film of Ni(001) on LaPO₄(010)
functional: ML-r2SCAN+rVV10 with HSE06 band edges
electron barrier height: 3.55 eV

Sr(111) on Sr-ended SrZrO3(101) (orthorhombic perovskite structure)
functional: ML-r2SCAN+rVV10 with HSE06 band edges
electron barrier height: 0.73 eV

film of Re(0001) on Si-terminated La₂SiO₅(010)
functional: ML-r2SCAN+rVV10 with HSE06 band edges
electron barrier height: 2.16 eV

film of La(111) on LaPO₄(001)
functional: ML-r2SCAN+rVV10 with HSE06 band edges
electron barrier height: 2.03 eV

film of Pt₃Sn(111) on Ca-terminated CaSnO₃(010)
functional: ML-r2SCAN+rVV10 with HSE06 band edges
electron barrier height: 1.09 eV

film of Zn(0001) on NaCl(110)
functional: ML-r2SCAN+rVV10 with HSE06 band edges
electron barrier height: 2.83 eV

film of Sn(100) on β-gallia-type Ga₂O₃(100)
functional: ML-r2SCAN+rVV10 with HSE06 band edges
electron barrier height: 0.50 eV

film of Pt(111) on KMgF₃(110)
functional: ML-r2SCAN+rVV10 with HSE06 band edges
electron barrier height: 4.47 eV

film of Al₃Sc(111) on LiYF₄(101)
functional: ML-r2SCAN+rVV10 with HSE06 band edges
electron barrier height: 3.40 eV

Rh(001) on PbWO4(001) (scheelite structure)
functional: ML-r2SCAN+rVV10 with HSE06 band edges
electron barrier height: 1.91 eV

film of Rh(111) on HfGeO₄(112)
functional: ML-r2SCAN+rVV10 with HSE06 band edges
electron barrier height: 3.10 eV

film of RuAl(110) on HfSiO₄(101)
functional: ML-r2SCAN+rVV10 with HSE06 band edges
electron barrier height: 3.52 eV